Machine-learning estimates:

crystal, space group, functional, electron band mass [m0]
MoCu6Fe3NbS11, "P-1, triclinic", ML-r²SCAN, 5.1
MgAgF5, "P21/c, monoclinic", ML-r2SCAN+U, 5.6
InRb4SbBr12, "P4/mmm, tetragonal", ML-r2SCAN+rVV10, 0.51
CdMg2SeS2, "Cmc21, orthorhombic", ML-r²SCAN, 0.241
K3La2ScO6, C2/m, ML-r²SCAN, 0.94
Ni2Co2Mg7P2O16, "P21/c, monoclinic", ML-r2SCAN+U, 26.1
MnCoGe4Pb2O12, "P-1, triclinic", ML-r2SCAN+U, 0.76
AcLa2Cs3S6, "Pm, monoclinic", ML-r2SCAN+rVV10, 0.64
ScCuTe2, "P3m1, trigonal", ML-r2SCAN+rVV10, 0.68
AgK6AsSCl8, "R-3, rhombohedral", ML-r2SCAN+rVV10, 2.38
C9H8MgN2O6, "Cc, monoclinic", "ML-HSE06 with spin-orbit coupling where it matters, over all directions", 6.3
BiAsZn4·H2Zn, "P-1, triclinic", ML-r²SCAN, 0.214
ZnSrSbF, "P4/nmm, tetragonal", ML-r2SCAN+rVV10, 0.209
CdAl3Sb5, I41/a, ML-r2SCAN+rVV10, 0.33
TlAg4F5, "I4, tetragonal", ML-r²SCAN, 1.09
Si13H12FNO2, "P-1, triclinic", ML-r2SCAN+rVV10, 1.78